Crystal; Space group; Method; Remark; Result
SrV2O2F8; P-1; ML-r2SCAN+rVV10; -; elastic constant (C11) 63 GPa
Ti2WCo; P4/mmm; ML-r²SCAN; -; elastic constant (C11) 280 GPa
H-terminated diamond (110)/Ca3Au interface; -; ML-r2SCAN with HSE06 band edges; this method failed a lab check; hole barrier 1.22 eV
Na7LiSnSb4; Cm; ML-r2SCAN+rVV10 shifted to the HSE06 gap; -; refractive index at long wavelengths 3.02